Task: estimate the ML-DFT-r2SCAN result for Co4In7Se14 (space group P3).
Answer: ΔHf -0.54 eV atom⁻¹